Values estimated by a neural network for possibly hypothetical materials (not first-principles results)

compound & symmetry & theory & volume scaling exponent of the magnetic moment \\
\hline
Fe$_{4}$BaAs$_{12}$ skutterudite & - & ML-DFT-r2SCAN & 3.68 \\
Fe$_{6}$Lu$_{9}$Y$_{2}$Ge$_{18}$ & #65 & ML-DFT-r2SCAN & 1.72 \\
ReMgPb$_{2}$O$_{6}$ & #225 & ML-DFT-r2SCAN & 0.27 \\
Ba4Cu3ZrO9 & Pm-3n & ML-DFT-r2SCAN & 0.25 \\
FeCo$_{6}$La$_{12}$ & #204 & ML-DFT-r2SCAN & 1.83 \\
BaMn7SbAs4O20 & P-1 & ML-r²SCAN+U & 0.05 \\
Ru$_{7}$Fe$_{7}$GaV$_{6}$Al$_{12}$Ti$_{7}$ & #6 & ML-DFT-r2SCAN & 5.18 \\
Ti2MnIrCu2Al2 & P-4m2 & ML-DFT-r2SCAN & 1.57 \\
Gd12Co6Pb & Im-3 & ML-DFT-r2SCAN & 0.21 \\
MgV$_{4}$O$_{20}$As$_{4}$ & #2 & ML-r²SCAN+U & 0.18 \\
CCr$_{6}$P$_{4}$ & #187 & ML-DFT-r2SCAN & 2.09 \\
CrAsO$_{3}$ & #62 & ML-r²SCAN+rVV10 & 0.23 \\